Surrogate-model predictions

I4/mcm Ta2Ni(110) on Pm-3m YPt3(111) by ML-estimated r²SCAN+rVV10 -> work of separation 4.8 J/m²
monoclinic lanthanum disilicate (001) on top of zircon-type NbBO4(110) by ML-estimated r²SCAN+rVV10 -> work of separation 1.3 J/m²